ML-r2SCAN with HSE06 band edges gives a nitrogen dopant on an oxygen site in monoclinic Mg₂Ge₃O₈ (C2/m) (remark: further charges may be stable) an ε(0/-) − E_v of 2.48 eV.

ML-r2SCAN+rVV10 with HSE06 band edges gives a lithium dopant on a cadmium site in tetragonal AgCuCdSiTe₄ (I4̄) (remark: further charges may be stable) an ε(0/-) − E_v of 0.04 eV.

ML-r2SCAN with HSE06 band edges predicts that a missing phosphorus atom in monoclinic P₇Si₉ (Pm) (remark: further charges may be stable) has an ε(0/-) − E_v of 0.61 eV.

ML-HSE06 hybrid DFT predicts that an antimony dopant on a selenium site in tetragonal BaCu₂Se₂ (I4/mmm) (remark: further charges may be stable) has an ε(0/-) − E_v of 0.36 eV.

ML-r2SCAN with HSE06 band edges predicts that a zinc dopant on a tin site in tetragonal Li₂MgSnS₄ (I4̄) (remark: further charges may be stable) has an ε(0/-) − E_v of 1.50 eV.

ML-HSE06 hybrid DFT gives a native chlorine interstitial in orthorhombic BiW₂S₄Cl₃ (Cmmm) (remark: further charges may be stable) an ε(0/-) − E_v of 0.80 eV.

ML-HSE06 hybrid DFT predicts that a missing rhodium atom in rhombohedral Li₂Ca₂CuH₁₂Rh (R3̄m) (remark: further charges may be stable) has an ε(0/-) − E_v of 2.33 eV.

ML-HSE06 hybrid DFT gives a missing sulfur atom in orthorhombic Rb₄Zn₂GePbS₈ (Imm2) (remark: further charges may be stable) an ε(0/-) − E_v of 2.03 eV.

ML-r2SCAN with HSE06 band edges gives a vanadium dopant on a titanium site in orthorhombic Ti₃O₃N₂ (Cmcm) (remark: further charges may be stable) an ε(0/-) − E_v of 2.03 eV.

ML-r2SCAN with HSE06 band edges gives a tungsten dopant on a tin site in orthorhombic SrSnS₃ (Pnma) (remark: further charges may be stable) an ε(0/-) − E_v of 1.54 eV.

ML-DD-RSH-CAM gives a missing calcium atom in tetragonal Ba₃CaH₂S₃ (P4/mmm) (remark: further charges may be stable) an ε(0/-) − E_v of 1.52 eV.

ML-r2SCAN with HSE06 band edges gives Li on Ca's site in Ca5Si2N6 (C2/m) (remark: further charges may be stable) an ε(0/-) − E_v of 0.52 eV.

ML-r2SCAN with HSE06 band edges gives a nitrogen-on-indium antisite in orthorhombic Ca₂InPN₄ (Pmn2₁) (remark: further charges may be stable) an ε(0/-) − E_v of 1.71 eV.

ML-r2SCAN with HSE06 band edges gives Al on Hf's site in HfSiO4 (P2/c) (remark: further charges may be stable) an ε(0/-) − E_v of 1.22 eV.

ML-HSE06 hybrid DFT predicts that an antimony dopant on a germanium site in tetragonal Ca₂Ge₇O₁₆ (P4̄b2) (remark: further charges may be stable) has an ε(0/-) − E_v of 4.04 eV.

ML-HSE06 hybrid DFT gives a lattice vacancy in orthorhombic Si (Pnnm) (remark: further charges may be stable) an ε(0/-) − E_v of 0.67 eV.

ML-DD-RSH-CAM predicts that a native antimony interstitial in cubic GaSb (F4̄3m) (remark: further charges may be stable) has an ε(0/-) − E_v of 0.60 eV.

ML-HSE06 hybrid DFT predicts that a tellurium dopant on an arsenic site in tetragonal BaZnAsF (P4/nmm) (remark: further charges may be stable) has an ε(0/-) − E_v of 1.34 eV.

ML-HSE06 hybrid DFT gives a lithium dopant on a magnesium site in trigonal BaMg₂Sb₂ (P3̄m1) (remark: further charges may be stable) an ε(0/-) − E_v of 0.02 eV.

ML-r2SCAN with HSE06 band edges predicts that a chlorine dopant on an oxygen site in orthorhombic SrSnO₃ (Pnma) (remark: further charges may be stable) has an ε(0/-) − E_v of 3.74 eV.

ML-HSE06 hybrid DFT predicts that a carbon dopant on an antimony site in cubic ScNiSb (F4̄3m) (remark: further charges may be stable) has an ε(0/-) − E_v of 0.01 eV.

ML-r2SCAN with HSE06 band edges predicts that a titanium-on-lead antisite in monoclinic PbTi₃O₇ (P2₁/m) (remark: further charges may be stable) has an ε(0/-) − E_v of 3.17 eV.

ML-HSE06 hybrid DFT gives a tin dopant on a gallium site in tetragonal Ag₂GaBO₄ (P4₂/mcm) (remark: further charges may be stable) an ε(0/-) − E_v of 2.04 eV.

ML-r2SCAN+rVV10 with HSE06 band edges predicts that a nitrogen dopant on a sulfur site in trigonal HfS₂ (P3̄m1) (remark: further charges may be stable) has an ε(0/-) − E_v of 0.01 eV.

ML-r2SCAN+rVV10 with HSE06 band edges predicts that a tellurium-on-magnesium antisite in orthorhombic MgZnTe₂ (Pmn2₁) (remark: further charges may be stable) has an ε(0/-) − E_v of 1.58 eV.

ML-r2SCAN with HSE06 band edges predicts that hydrogen at an interstitial site in rhombohedral YCuO₂ (R3̄m) (remark: further charges may be stable) has an ε(0/-) − E_v of 2.19 eV.

ML-r2SCAN with HSE06 band edges gives an aluminum dopant on a germanium site in cubic Zn₂Ge₃O₈ (P4₃32) (remark: further charges may be stable) an ε(0/-) − E_v of 1.45 eV.

ML-HSE06 hybrid DFT gives Cl on O's site in Sr2GeO4 (P21/c) (remark: further charges may be stable) an ε(0/-) − E_v of 4.07 eV.

ML-HSE06 hybrid DFT gives a palladium dopant on a beryllium site in orthorhombic Be₄Te₃S (Pmm2) (remark: further charges may be stable) an ε(0/-) − E_v of 1.00 eV.

ML-HSE06 hybrid DFT gives a missing tin atom in monoclinic BeCdRe₂Sn₂P₁₀ (P2₁/m) (remark: further charges may be stable) an ε(0/-) − E_v of 0.08 eV.

ML-HSE06 hybrid DFT gives a nitrogen dopant on an oxygen site in monoclinic CoNbO₄ (C2/m) (remark: further charges may be stable) an ε(0/-) − E_v of 1.99 eV.

ML-r2SCAN+rVV10 with HSE06 band edges predicts that a missing arsenic atom in monoclinic K₃Al₂As₃ (P2₁/m) (remark: further charges may be stable) has an ε(0/-) − E_v of 1.66 eV.